Q: What does ML-r²SCAN+rVV10 give for WS2(0001) on BaB2O4(11-20)?
A: The minimum atom–atom distance between film and substrate is 2.86 Å.

Task: estimate the ML-DFT (r2SCAN) result for the (0001) YF3 surface (space group P-3c1).
Answer: isotropic part of the surface stress tensor (positive for tension) 1.96 N/m

Task: estimate the ML-r²SCAN + SOC result for RbH4Cl5 (space group I41/a).
Answer: valence-band spin-splitting energy 0.00 meV

Task: estimate the ML-DFT-PBEsol result for Mn3GaN (space group Pm-3m).
Answer: volume magnetization μ0M 0.302 T

Q: What does ML-DFT (r2SCAN) give for MgZn2O3 (space group Cmc21)?
A: The average longitudinal optical (LO) phonon energy is 75.8 meV.

Q: What does ML-DFT (r2SCAN) give for Y2Nb3Si4 (space group P41212)?
A: The mass density is 5.87 g cm⁻³.

Task: estimate the ML-r²SCAN+rVV10 result for SrHBr3 (space group P21/c).
Answer: predicted lowest direct energy gap with spin–orbit effects 4.93 eV

Q: What does ML-DFT (r2SCAN) give for Pt7Se2 (space group P21/c)?
A: The phonon free energy at 50 K is 21.1 meV per atom.

Q: What does ML-DFT (r2SCAN) give for Ti8Ge4O3Br (space group R-3m)?
A: The universal anisotropy index A^U is 1.06.

Task: estimate the ML-DFT (r2SCAN) result for ordered Sc0.5Ga0.5N (space group I41/amd).
Answer: predicted direct band gap 2.00 eV

Task: estimate the ML-DFT (r2SCAN) result for YCu3Ga8 (space group P3m1).
Answer: L* 87.7

Task: estimate the ML-DFT (r2SCAN) result for Os11IrSi12 (space group P1).
Answer: net spin moment 0.000 μB/atom